ML estimates for materials that may not exist (not calculations)

Q: What does ML-r2SCAN give for a-Co–Ta–Ni–B (49 at.% Co, 18 at.% Ta, 10 at.% Ni and 23 at.% B) (remark: a learned potential made the glass; the modulus is about 15% above a fully relaxed glass's)?
A: The Young modulus is 197 GPa.

Task: estimate the ML-r²SCAN+rVV10 result for non-crystalline P-O-N (N/(N+O) = 0.47) (remark: a learned potential made the glass).
Answer: Young modulus 113 GPa

Task: estimate the ML-r²SCAN+rVV10 result for amorphous Si61Al15Mg13B11 oxynitride with 52% N (remark: a learned potential made the glass).
Answer: Young modulus 156 GPa

Q: What does ML-r²SCAN+rVV10 give for amorphous Ge42Bi28Ti18Si12 oxide (remark: a learned potential made the glass)?
A: The Young modulus is 59 GPa.

Q: What does ML-r²SCAN+rVV10 give for non-crystalline PTiO<sub>x</sub> (P:Ti = 92:8) (remark: a learned potential made the glass)?
A: The Young modulus is 58 GPa.

Q: What does ML-r2SCAN give for a-Co–Fe–Ta (51 at.% Co, 39 at.% Fe and 10 at.% Ta) (remark: a learned potential made the glass; the modulus is about 15% above a fully relaxed glass's)?
A: The Young modulus is 162 GPa.

Task: estimate the ML-r²SCAN+rVV10 result for non-crystalline boron aluminum oxide (Al/(B+Al) = 0.2) (remark: a learned potential made the glass).
Answer: Young modulus 41.0 GPa

Q: What does ML-r²SCAN+rVV10 give for non-crystalline Si<sub>0.61</sub>Al<sub>0.32</sub>Ti<sub>0.07</sub>O<sub>x</sub> (remark: a learned potential made the glass)?
A: The Young modulus is 78 GPa.